Y3GaO6 (space group Cmc21), at 300 K | ML-DFT-r2SCAN | percent of heat-carrying phonon scattering due to four-phonon processes: 4.27
SrCdF4 (space group P4/mmm), at 300 K | ML-DFT-r2SCAN | percent of heat-carrying phonon scattering due to four-phonon processes: 9.1
MoSr2O5 (space group C2), at 300 K | ML-DFT-r2SCAN | percent of heat-carrying phonon scattering due to four-phonon processes: 9.5
KNbMgO4 (space group P-3m1), at 300 K | ML-r2SCAN+U | percent of heat-carrying phonon scattering due to four-phonon processes: 16.7